Estimated by a model fitted to DFT

Calculations on Ti_Zr bound to a nearest-neighbour Zr vacancy with charge -4 in ZrO2 (tetragonal) with ML-r2SCAN yield a diffusion barrier of 3.02 eV.
Calculations on the Ta_In-F_i pair in crystalline InGaZnO4, with Ga and Zn ordered in rows with ML-estimated HSE06 (remark: shallow levels aren't counted) yield a +2/+1 level, VBM-referenced of 0.27 eV.